Predictions of a model fitted to DFT.

compound; symmetry; case; theory; remark; result
Ag4SeO4; #160; -; ML-r²SCAN; -; shear elastic modulus 8.8 GPa
P21/m Zn3Mo2O9 (001) on top of R-3 scandium chloride (0001); -; -; ML-r2SCAN+rVV10; this method failed a lab check; ideal work of separation 0.27 J/m^2
tellurium tantalum oxynitride glass (Te0.58Ta0.42O1.296N0.61); -; -; an ML model of a learned potential; -; density (d) 5.72 g/cm3
Si0.62Al0.25Zr0.13O1.88 glass; -; -; ML-r2SCAN with HSE06's shift; "a learned potential made the glass; this method failed a lab check"; predicted Tauc bandgap Eg 5.84 eV
CoAlOC; #29; -; ML-HSE; -; formation energy per atom -0.90 eV per atom
Zn2Te2As3PO16; #11; -; ML-r2SCAN+U and HSE06; -; ε∞ 3.40
Dy2OS2; #14; vanadium-on-Dy substitution; ML-HSE; "further charges may be stable; 4f levels left out"; (1+/0) charge transition level above the VBM 0.65 eV
MgCdSn2B3As7; #15; -; ML-r²SCAN; -; predicted band gap 0.38 eV